Surrogate-model predictions

ML-HSE06 run on monoclinic hafnium oxide, copper-carbon pair (Cu_Hf–C_Hf) finished: E_bind for (C_Hf–Cu_Hf)⁷⁻ formed from C_Hf⁴⁻ + Cu_Hf³⁻ (positive means attraction) = -1.12 eV
ML-HSE06 run on gallium nitride, tungsten-chlorine pair (W_Ga–Cl_N) finished: E_bind for neutral pair from neutral constituents (positive means attraction) = 0.94 eV
estimated HSE06 run on 4H-SiC in P63mc, Ag on C's site next to interstitial F finished: E_bind for neutral pair from neutral constituents (positive means attraction) = 2.85 eV